Machine-learning estimates, not calculations

formula & functional & remark & W$_{sep}$ [J m⁻²] \\
\hline
fcc Pt(111)/cubic CoSi(100) & estimated r2SCAN+rVV10 & - & 3.84 \\
tetragonal TiGa$_3$(112)/orthorhombic NaAlF$_4$(010) & estimated r2SCAN+rVV10 & this method failed a lab check: work of separation & 0.26 \\
tetragonal Zr$_2$Ni(110)/fluorite-type RaF$_2$(111) & estimated r2SCAN+rVV10 & this method failed a lab check: work of separation & 1.05 \\
Im-3m Li(100) on Pnma Pt2Ge3(100) & estimated r2SCAN+rVV10 & - & 2.43 \\